According to ML-r2SCAN+rVV10, Pt3Sn(111) on V-ended V3Si(001) (A15 structure) (remark: this method failed a lab check) has a work of separation of 4.17 J/m². At the ML-r2SCAN with HSE06's shift level, amorphous 75Bi2O3·25B2O3 (remark: a learned potential made the glass; this method failed a lab check) shows a predicted optical gap E_opt from Tauc extrapolation of 3.32 eV.